# Surrogate-model predictions for materials that may not exist

At the ML-r2SCAN, quasi-harmonic to first order level, orthorhombic barium chromium nitride BaCrN2 (Cmce) shows an αV/3 at room temperature (r2SCAN) of 8.5 ppm/°C.
At the ML-r2SCAN, quasi-harmonic to first order level, rhombohedral Ca-La-Co compound Ca5La15Co12 (R3) shows an αV/3 at room temperature (r2SCAN) of 11.2 ppm/°C.
According to ML-r2SCAN+rVV10, quasi-harmonic to first order, hexagonal cesium thulium silver telluride CsTm4Ag3Te10 (P-6) has an αV/3 at room temperature (r2SCAN) of 15.9 ppm/°C.
At the ML-r2SCAN+rVV10, quasi-harmonic to first order level, CsNaCdSiTe4 (Cmm2) shows an αV/3 at room temperature (r2SCAN) of 22.7 ppm/°C.
At the ML-r2SCAN, quasi-harmonic to first order level, cubic Y-Pt-Ta compound YPtTa (F-43m) shows an αV/3 at room temperature (r2SCAN) of 7.5 ppm/°C.
At the ML-r2SCAN, quasi-harmonic to first order level, hexagonal hafnium titanium nitride Hf2TiN3 (P63/mmc) shows an αV/3 at room temperature (r2SCAN) of 6.8 ppm/°C.
At the ML-r2SCAN+rVV10, quasi-harmonic to first order level, trigonal WMgSiO6 (P312) shows an αV/3 at room temperature (r2SCAN) of 8.3 ppm/°C.
At the ML-r2SCAN, quasi-harmonic to first order level, trigonal Be6BN4 (P3m1) shows an αV/3 at room temperature (r2SCAN) of 7.2 ppm/°C.
According to ML-r2SCAN, quasi-harmonic to first order, orthorhombic rubidium uranium oxide Rb3U2O7 (Cmcm) has an αV/3 at room temperature (r2SCAN) of 12.4 ppm/°C.
According to ML-r²SCAN, trigonal barium tetragermanate (P321) has a mean linear CTE at room temperature of 5.4 ppm/°C.
At the ML-r2SCAN, quasi-harmonic to first order level, triclinic Zn3Cu3NiGe3Rh (P-1) shows an αV/3 at room temperature (r2SCAN) of 16.4 ppm/°C.
According to ML-r²SCAN, V2InC (P63/mmc) has a mean linear CTE at room temperature of 8.2 ppm/°C.
At the ML-r2SCAN, quasi-harmonic to first order level, orthorhombic yttrium scandium germanide YScGe2 (Amm2) shows an αV/3 at room temperature (r2SCAN) of 11.3 ppm/°C.
According to ML-r²SCAN, orthorhombic calcium zinc oxide CaZnO2 (Pnma) has a mean linear CTE at room temperature of 12.7 ppm/°C.
At the ML-r2SCAN, quasi-harmonic to first order level, orthorhombic niobium cobalt aluminum germanide Nb3CoAl3Ge2 (Imm2) shows an αV/3 at room temperature (r2SCAN) of 8.1 ppm/°C.
At the ML-r²SCAN level, monoclinic niobium beryllium silicide Nb2BeSi (P21/m) shows a mean linear CTE at room temperature of 6.2 ppm/°C.